## non-crystalline 52.9Al2O3·34.7SiO2·8.3Y2O3·4.1B2O3
ML-r2SCAN+rVV10 results
remark: a learned potential made the glass
density: 3.2 g/cm3

## non-crystalline 71.8ZrO2·23.7Ta2O5·4.5B2O3
ML-r2SCAN+rVV10 results
remark: a learned potential made the glass
density: 6.3 g/cm3

## amorphous Co84P16 oxide
ML-r2SCAN+rVV10 results
remark: a learned potential made the glass
density: 4.8 g/cm3

## non-crystalline Si0.79Al0.21O1.378N0.345
ML-r2SCAN+rVV10 results
remark: a learned potential made the glass
density: 2.6 g/cm3

## non-crystalline In57As43
ML-r2SCAN+rVV10 results
remark: a learned potential made the glass
density: 6.5 g/cm3

## amorphous Ge84Si16 oxide
ML-r2SCAN+rVV10 results
remark: a learned potential made the glass
density: 3.4 g/cm3

## non-crystalline Ge32Si33Te35
ML-r2SCAN+rVV10 results
remark: a learned potential made the glass
density: 4.6 g/cm3

## non-crystalline Ga25Ge4Se37S34
ML-r2SCAN+rVV10 results
remark: a learned potential made the glass
density: 3.8 g/cm3

## amorphous Ti56Ta39Si5 oxide
ML-r2SCAN+rVV10 results
remark: a learned potential made the glass
density: 5.6 g/cm3

## amorphous Si58Zr42 oxide
ML-r2SCAN+rVV10 results
remark: a learned potential made the glass
density: 3.5 g/cm3

## amorphous Ge49Pb20S31
ML-r2SCAN+rVV10 results
remark: a learned potential made the glass
density: 5.3 g/cm3

## non-crystalline 69.9ZrO2·20.8SrO·9.3Ta2O5
ML-r2SCAN+rVV10 results
remark: a learned potential made the glass
density: 5.8 g/cm3

## non-crystalline Al0.79Si0.21O0.923N0.455
ML-r2SCAN+rVV10 results
remark: a learned potential made the glass
density: 3.1 g/cm3

## non-crystalline 91.9SnO2·5.9In2O3·2.2La2O3
ML-r2SCAN+rVV10 results
remark: a learned potential made the glass
density: 6.6 g/cm3

## non-crystalline B0.65Si0.35O0.719N0.637
ML-r2SCAN+rVV10 results
remark: a learned potential made the glass
density: 2.2 g/cm3

## non-crystalline Al0.56Hf0.44O0.86N0.573
ML-r2SCAN+rVV10 results
remark: a learned potential made the glass
density: 6.6 g/cm3

## non-crystalline 57.5Al2O3·37.8HfO2·4.7TiO2
ML-r2SCAN+rVV10 results
remark: a learned potential made the glass
density: 5.1 g/cm3

## non-crystalline Ge15Te63Se22
ML-r2SCAN+rVV10 results
remark: a learned potential made the glass
density: 5.2 g/cm3

## non-crystalline Ge11Te79Se10
ML-r2SCAN+rVV10 results
remark: a learned potential made the glass
density: 5.4 g/cm3

## non-crystalline 54Al2O3·46Ta2O5
ML-r2SCAN+rVV10 results
remark: a learned potential made the glass
density: 5.8 g/cm3

## non-crystalline In34Te30Se36
ML-r2SCAN+rVV10 results
remark: a learned potential made the glass
density: 5.6 g/cm3

## amorphous Bi59Si23S18 oxide
ML-r2SCAN+rVV10 results
remark: a learned potential made the glass
density: 6.5 g/cm3

## amorphous Sb58P22Al20 oxide
ML-r2SCAN+rVV10 results
remark: a learned potential made the glass
density: 4.6 g/cm3

## amorphous W56Zr44
ML-r²SCAN results
remark: a learned potential made the glass
density: 12.4 g/cm3